Compound & Space group & Theory & Imaginary part of the interband dielectric function at 5 eV \\
\hline
Ba$_{4}$AlNiPt & Cmcm & ML-r²SCAN+rVV10 & 3.77 \\
La11Co4Ge6 & R-3 & ML-r²SCAN & 7.84 \\
Mn$_{2}$AlPd$_{3}$ & P4mm & ML-r²SCAN & 6.58 \\
Sb2Ge & P4/nmm & ML-r²SCAN & 3.04 \\
FeInGa2 & P4/mmm & ML-r²SCAN & 9.2 \\
CaZnGaP$_{2}$ & I4mm & ML-r²SCAN & 11.7 \\
Ni$_{3}$SnBi$_{2}$ & P6$_{3}$/mmc & ML-r²SCAN & 8.31 \\
W$_{2}$Si & Fddd & ML-r²SCAN & 13.4 \\
TaMn$_{12}$ & I4/mmm & ML-r²SCAN & 9.9 \\
Ir$_{2}$ZnSn$_{2}$ & P$\bar{4}$c2 & ML-r²SCAN & 11.6 \\
HfMg$_{3}$Ag & P2$_{1}$/m & ML-r²SCAN & 4.09 \\
La$_{5}$Zr$_{2}$Sb$_{6}$As & C2/m & ML-r²SCAN+rVV10 & 9.2 \\
TbPdNb & P-62m & ML-r²SCAN & 8.7 \\
NbS & P-6m2 & ML-r²SCAN & 8.7 \\
Gd2Pt2Zn & Immm & ML-r²SCAN & 8.28 \\
Sc$_{5}$WRu$_{6}$ & Cmmm & ML-r²SCAN & 14.3 \\
YHf$_{2}$Zn$_{2}$ & Cmcm & ML-r²SCAN & 6.43 \\
Sc$_{10}$Sb$_{6}$P & P$\bar{3}$1m & ML-r²SCAN & 9.7 \\
PdPtCuGa & R3m & ML-r²SCAN & 5.89 \\
Mg$_{2}$PtAu & P4/mmm & ML-r²SCAN & 3.78 \\
SrMg$_{3}$Ag & P2$_{1}$/m & ML-r²SCAN & 1.70 \\
Ta$_{5}$As$_{6}$S & Cmmm & ML-r²SCAN & 13.2 \\
Rh$_{6}$In$_{2}$N & Fm$\bar{3}$m & ML-r²SCAN & 7.09 \\
Y$_{2}$Mg$_{7}$Al$_{12}$ & I4$_{1}$/amd & ML-r²SCAN & 3.11 \\
LaYCo2 & P4/mmm & ML-r²SCAN & 7.21 \\
Pu$_{2}$ScGa$_{3}$ & P4/mmm & ML-r²SCAN & 8.21 \\
La$_{2}$Rh$_{4}$Al$_{3}$ & Cmce & ML-r²SCAN & 8.41 \\
Ti$_{12}$Zn$_{2}$Sn$_{3}$Pd$_{2}$Rh$_{4}$ & I$\bar{4}$m2 & ML-r²SCAN & 9.8 \\
Sn$_{3}$Ge$_{4}$Se$_{2}$S$_{6}$ & R$\bar{3}$m & ML-r²SCAN+rVV10 & 7.55 \\
Hf12Cr10C3S31 & C2/m & ML-r²SCAN & 7.53 \\
MoMgO & P$\bar{6}$2m & ML-r²SCAN & 5.11 \\
Zr$_{2}$VIn$_{2}$Fe$_{4}$Pd$_{3}$ & F$\bar{4}$3m & ML-r²SCAN & 9.2 \\